Estimated by a model fitted to DFT

With ML-predicted r²SCAN+rVV10, we obtain for P63/mmc Dy(10-11) on R-3c Ni3C(01-12) a work of separation of 3.9 J/m2. Calculations on TmAu(110) on a LiC(011) substrate with ML-predicted r²SCAN+rVV10 (remark: this method failed a lab check: work of separation) yield a work of separation of 1 J/m2.